ML-r2SCAN predicts that the LiScSe2 (0001) surface [R-3m, no. 166] has an IP of 4.17 eV.

ML-r2SCAN predicts that the Ca2SeS (110) surface [P4/mmm, no. 123] has an IP of 4.94 eV.

ML-r²SCAN+rVV10 gives the NaGdP2S6 (100) surface [P-1, no. 2] an IP of 6.30 eV.

ML-r2SCAN predicts that the Tl3HgBr5 (111) surface [I4/mcm, no. 140] has an IP of 6.23 eV.

ML-r2SCAN gives the KScTiO4 (101) surface [Pnma, no. 62] an IP of 5.10 eV.

ML-r2SCAN gives the CsCuCl3 (310) surface [C2/m, no. 12] an IP of 6.51 eV.

ML-r2SCAN predicts that the La2PdSiO6 (11-1) surface [P1, no. 1] has an IP of 5.09 eV.

ML-r²SCAN+rVV10 predicts that the RaBa(O2)2 (103) surface [P4/nmm, no. 129] has an IP of 3.64 eV.

ML-r2SCAN gives the (110) surface of Sm3GaO6 [Cmc21] (remark: 4f levels left out) an IP of 5.35 eV.

ML-r2SCAN gives the Ag2NbPO6 (01-18) surface [R-3, no. 148] an IP of 6.18 eV.

ML-r²SCAN+rVV10 gives the BaCu2O4 (001) surface [I41/a, no. 88] an IP of 4.85 eV.

ML-r²SCAN+rVV10 gives the (110) surface of K2MgCl4 [P4122] an IP of 6.57 eV.

ML-r²SCAN+rVV10 gives the GeTeS (100) surface [P21/c, no. 14] an IP of 5.59 eV.

ML-r2SCAN predicts that the (111) surface of Ho2BaSnO6 [P21/c] (remark: 4f levels left out) has an IP of 5.52 eV.

ML-vdW-DF3-opt2 gives the AuInSnTe4 (2-10) surface [P1, no. 1] an IP of 5.18 eV.

ML-r²SCAN+rVV10 gives the KLi2FeGe4O10F2 (001) surface [C2, no. 5] an IP of 5.46 eV.

ML-r2SCAN gives a (010)-oriented surface of MnGaAlO2(PO4) [Cc, no. 9] an IP of 6.12 eV.

ML-r²SCAN+rVV10 gives the (110) surface of CsAl2SiO6 [Pnma] an IP of 5.82 eV.

ML-r²SCAN+rVV10 predicts that the AgAu2TaTe4 (010) surface [I222, no. 23] has an IP of 5.15 eV.

ML-r2SCAN predicts that the Na2Y2B2TeO10 (101) surface [P21/c, no. 14] has an IP of 5.73 eV.

ML-r²SCAN+rVV10 gives the Na2CuI3 (310) surface [Cmc21, no. 36] an IP of 5.01 eV.

ML-r²SCAN+rVV10 predicts that the Cu2GeZnS4 (121) surface [I-4, no. 82] has an IP of 5.51 eV.

ML-r2SCAN predicts that the Bi2MgC6 (213) surface [P42/mnm, no. 136] has an IP of 4.58 eV.

ML-r2SCAN gives the (10-10) surface of Ca8ZrTi7Te8O48 [P312] an IP of 7.03 eV.

ML-r2SCAN gives the warwickite-type MgGaBO4 (010) surface an IP of 5.89 eV.

ML-r2SCAN gives the (21-30) surface of PbLa4Ti4O15 [P-3c1] an IP of 5.90 eV.

ML-r2SCAN predicts that the (101) surface of Ba3ZrS5 [I4/mcm] has an IP of 4.88 eV.

ML-r2SCAN gives the NaTiGeO4 (010) surface [Pnma, no. 62] an IP of 3.64 eV.

ML-r²SCAN+rVV10 gives the (100) surface of Bi4O5Br2 [P21/c] an IP of 6.91 eV.

ML-r2SCAN predicts that the (100) surface of BaLa2PtO5 [P4/mbm] has an IP of 2.60 eV.

ML-r²SCAN+U+rVV10 predicts that the SrCr2O4 (100) surface [Fd-3m, no. 227] has an IP of 3.75 eV.

ML-r2SCAN predicts that the (10-1) surface of Na4TaTl2SbO12 [P-1] has an IP of 5.33 eV.